Learned estimates of DFT results (not first-principles results):

With ML-r²SCAN, we obtain for the lanthanum platinum gallium hydride LaPtGaH2 (P63/mmc, No. 194) a stiffness matrix element C33 of 140 GPa. With ML-HSE06 with spin–orbit coupling, we obtain for the InxAl1−xN (x = 0.1875)/AlxGa1−xN (x = 0.375) interface on GaN(0001) an estimated band gap of In0.1875Al0.8125N of 3.80 eV. With ML-r²SCAN, we obtain for BaCaZn2O2Te2 (P3m1, No. 156) (at 300 K) a specific-heat-weighted anharmonic phonon linewidth in percent of frequency of 2.08. Calculations on the cobalt titanium oxide CoTi2O5 (Cmcm, No. 63) with ML-r²SCAN+U shifted to the HSE06 gap yield a refractive index n in the crystallographic c direction at λ = 589 nm of 2.30.